Machine-learning estimates, not calculations

4H-SiC [P63mc], Sn on Si's site next to interstitial F | ML-predicted HSE | binding energy for E_F = E_v + E_g/2 (isolated defects minus complex) 0.19 eV